HgLi₂SiO₄ [I4̄2m] | ML-r2SCAN, without spin-orbit coupling | electron effective mass m* 0.41 mₑ
HgHfF6 [R-3] | ML-r2SCAN+rVV10 | electron effective mass m* 0.75 mₑ
V₄Co₅As₅ (vanadium cobalt arsenide) [I4̄] | ML-r2SCAN meta-GGA | electron effective mass m* 1.45 mₑ
BaGe7Te6Se8S9 [R3m] | ML-HSE06 with spin-orbit coupling where it matters, over all directions | electron effective mass m* 0.45 mₑ
CsZrTiNbO7 [P21] | ML-r2SCAN meta-GGA | electron effective mass m* 3.3 mₑ
Ca₂SiF₈ [C2/m] | ML-r2SCAN meta-GGA | electron effective mass m* 0.63 mₑ
GaSnTaO₆ (gallium tin tantalum oxide) [P2/c] | ML-r2SCAN+rVV10 | electron effective mass m* 0.72 mₑ
Be2O(CO3) [P212121] | ML-r2SCAN meta-GGA | electron effective mass m* 2.14 mₑ
C₈H₉ClN₂O₄ [P1̄] | ML-r2SCAN+rVV10 | electron effective mass m* 6.9 mₑ
Zn5O4(OH)Cl [P-3m1] | ML-r2SCAN+rVV10, without spin-orbit coupling, over all directions | electron effective mass m* 0.34 mₑ
CsPO₂Se [P1̄] | ML-r2SCAN+rVV10 | electron effective mass m* 0.68 mₑ
Ca2ZnSbAs [P21/m] | ML-r2SCAN+rVV10 | electron effective mass m* 0.64 mₑ
Hg₃Cu₃TlAcF₁₉ [P2₁] | ML-r2SCAN meta-GGA | electron effective mass m* 2.66 mₑ
P₁₂H₁₂N₂O₃S [P1̄] | ML-r2SCAN+rVV10 | electron effective mass m* 3.8 mₑ
Sr₄Sb₂S [I4̄2d] | ML-r2SCAN+rVV10 | electron effective mass m* 0.58 mₑ
BaFe₄O₁₂As₂ [R3m] | ML-r2SCAN+U | electron effective mass m* 13.3 mₑ
LiPaNpO₆ (lithium protactinium neptunium oxide) [Pnnm] | ML-r2SCAN meta-GGA | electron effective mass m* 8.9 mₑ
NbCd₂RbS₄ (niobium cadmium rubidium sulfide) [Cm] | ML-r2SCAN meta-GGA | electron effective mass m* 1.50 mₑ
Ba2Ge3O8 [P21] | ML-r2SCAN meta-GGA | electron effective mass m* 0.46 mₑ
RbIBr2 [R-3m] | ML-r2SCAN+rVV10 | electron effective mass m* 0.86 mₑ
K2MgPtO5 [Cmc21] | ML-r2SCAN meta-GGA | electron effective mass m* 7.3 mₑ
Y₂BaSi₃O₁₀ [P1̄] | ML-r2SCAN meta-GGA | electron effective mass m* 0.52 mₑ
BaCeV2O8 [P-3m1] | ML-r2SCAN meta-GGA | electron effective mass m* 26.1 mₑ
Ba2SrCaS4 [P2/m] | ML-r2SCAN+rVV10 | electron effective mass m* 0.45 mₑ